Estimates for ideal, clean interfaces

Calculations on cubic LaH2(111)/cubic AlAs(111)B with estimated r²SCAN+rVV10 (remark: this method failed a lab check: work of separation) yield a separation work of 1.96 J m⁻².

With estimated r²SCAN+rVV10, we obtain for cubic Ge(111)/cubic CaO(100) a separation work of 0.8 J m⁻².

With estimated r²SCAN+rVV10, we obtain for monoclinic TaTe2(20-1)/monoclinic Pt3Si(110) a separation work of 1.14 J m⁻².

Calculations on B1 ThSe(100)/D019 Ti3Al(10-10) with estimated r²SCAN+rVV10 yield a separation work of 2.24 J m⁻².

Calculations on Pnma NiGe(001) on P63mc GaN(11-20) with estimated r²SCAN+rVV10 (remark: this method failed a lab check: work of separation) yield a separation work of 1.97 J m⁻².

Calculations on cubic LuPd(111)/trigonal PtSe2(0001) with estimated r²SCAN+rVV10 yield a separation work of 2.26 J m⁻².

With estimated r²SCAN+rVV10, we obtain for hexagonal Cr2AlC(0001)/cubic LaRu2(111) a separation work of 3.12 J m⁻².

With estimated r²SCAN+rVV10, we obtain for cubic TiIr3(110)/tetragonal CuAlS2(101) (remark: this method failed a lab check: work of separation) a separation work of 2.17 J m⁻².

With estimated r²SCAN+rVV10, we obtain for Pbcn Rh2S3(001) on Fm-3m Mg2Sn(110) a separation work of 1.82 J m⁻².

With estimated r²SCAN+rVV10, we obtain for hexagonal ScTe(10-10)/orthorhombic Sr2PdO3(001) (remark: this method failed a lab check: work of separation) a separation work of 0.31 J m⁻².

With estimated r²SCAN+rVV10, we obtain for cubic CoSi(110)/face-centered cubic Pd(110) a separation work of 4 J m⁻².

Calculations on orthorhombic WTe2(001)/low-temperature CrI3(0001) with estimated r²SCAN+rVV10 (remark: this method failed a lab check: work of separation) yield a separation work of 0.28 J m⁻².